## orthorhombic MgTi2O5(001) on a sodalite-type Ca4Al6O13(100) substrate
ML-r2SCAN+rVV10 results
interfacial dipole: 0.74 eV

## Pna21 MgSiN2(100) on R-3m RbNdSe2(10-11)
ML-r2SCAN+rVV10 results
interfacial dipole: 1.11 eV

## tetragonal ZnSnP2(110) on a β-SiB3(110) substrate, fit 2
ML-r2SCAN+rVV10 results
interfacial dipole: 0.65 eV

## hexagonal InN(11-20) on a cubic SrF2(110) substrate
ML-r2SCAN+rVV10 results
interfacial dipole: 1.76 eV

## R-3c LaAlO3(0001) on R3m CsGeI3(11-20)
ML-r2SCAN+rVV10 results
interfacial dipole: -0.37 eV

## cubic Lu2O3(110) on a rhombohedral KLaTe2(11-20) substrate, fit 2
ML-r2SCAN+rVV10 results
interfacial dipole: -1.06 eV

## cubic ZrN(100) on an orthorhombic Bi2SiO5(100) substrate
ML-r2SCAN+rVV10 results
interfacial dipole: -2.59 eV

## monoclinic ScTaO4(010) on a tetragonal BiOF(001) substrate
ML-r2SCAN+rVV10 results
interfacial dipole: 0.81 eV

## hexagonal Cr2AlC(0001) on a tetragonal TmOI(001) substrate, fit 2
ML-r2SCAN+rVV10 results
interfacial dipole: 1.48 eV

## rhombohedral NaYS2(0001) on a tetragonal SnO(001) substrate
ML-r2SCAN+rVV10 results
interfacial dipole: -0.77 eV

## chalcopyrite MgGeAs2(110) on an orthorhombic Bi2TeO6(010) substrate
ML-r2SCAN+rVV10 results
interfacial dipole: -0.58 eV

## hexagonal BeO(11-20) on an orthorhombic Zn2SnO4(100) [spinel (110)] substrate
ML-r2SCAN+rVV10 results
interfacial dipole: 0.18 eV